Estimated by a model fitted to DFT

formula; theory; remark; result
cubic Si(110) covered by cubic HfRu(100); estimated r2SCAN+rVV10; this method failed a lab check: work of separation; separation work 5 J/m2
B2 ErMg(110) covered by cubic ZrB12(100); estimated r2SCAN+rVV10; -; separation work 3.6 J/m2
RuAl(110) on top of Ta-terminated Ta2AlC(0001); estimated r2SCAN+rVV10; this method has passed no lab check, and failed one on pairs that react; ideal work of separation (W_sep) 5.2 J/m2
Pm-3n W(111) on C2/m Sc2Si2O7(010); estimated r2SCAN+rVV10; this method failed a lab check: work of separation; separation work 2.2 J/m2
TiSi2-type RuAl2(001) covered by cubic Ir(111); estimated r2SCAN+rVV10; this method failed a lab check: work of separation; separation work 5.1 J/m2
P63/mmc LiO(0001) on P63mc ZnO(0001)B; estimated r2SCAN+rVV10; -; separation work 1.7 J/m2
B2 VTc(100) covered by tetragonal CoPt(001); estimated r2SCAN+rVV10; -; separation work 5.2 J/m2
tetragonal CuAu(001) covered by Pu2C3-type Y2C3(100); estimated r2SCAN+rVV10; -; separation work 2.6 J/m2